Machine-learning estimates for materials that may not exist (not first-principles results)

When substitutional La on the Ba site in BaGa4O7 (space group #31) is calculated with ML-HSE06 (remark: further charges may be stable), the E(+/0) - E_VBM is 4.56 eV. We ran ML-r2SCAN+rVV10 with HSE06 band edges on substitutional N on the Te site in BaTe3 (space group #113) (remark: further charges may be stable) and found that its E(+/0) - E_VBM is 0.15 eV. We ran ML-HSE06 on a Te monovacancy in BaMnTe2O7 (space group #7) (remark: further charges may be stable) and found that its E(+/0) - E_VBM is 0.75 eV. We ran ML-HSE06 on a Ca interstitial in Ca2Sn (space group #62) (remark: further charges may be stable) and found that its E(+/0) - E_VBM is 0.37 eV. We ran ML-HSE06 on a Si-on-Se antisite defect in Ca2SiSe4 (space group #62) (remark: further charges may be stable) and found that its E(+/0) - E_VBM is 1.45 eV. When a Se interstitial in La7Cu21TeSe23 (space group #187) is calculated with ML-DD-RSH-CAM (remark: further charges may be stable), the E(+/0) - E_VBM is 0.30 eV. We ran ML-HSE06 on F on Te's site in Mg2TeO (space group Cm) (remark: further charges may be stable) and found that its E(+/0) - E_VBM is 2.29 eV. We ran ML-HSE06 on an O monovacancy in SrO (space group #225) (remark: further charges may be stable) and found that its E(+/0) - E_VBM is 3.90 eV. When Dy on Li's site in Li3PO4 (space group Pmn21) is calculated with ML-r2SCAN with HSE06 band edges (remark: further charges may be stable; 4f levels left out), the E(+/0) - E_VBM is 5.71 eV. We ran ML-r2SCAN with HSE06 band edges on an O interstitial in C5H9LuN2O8 (space group #20) (remark: further charges may be stable) and found that its E(+/0) - E_VBM is 0.98 eV. When Hf on Lu's site in Lu2SiO5 (space group C2/c) is calculated with ML-r2SCAN with HSE06 band edges (remark: further charges may be stable), the E(+/0) - E_VBM is 5.75 eV. When Ta on La's site in La2O2Se (space group P-3m1) is calculated with ML-r2SCAN with HSE06 band edges (remark: further charges may be stable), the E(+/0) - E_VBM is 2.70 eV.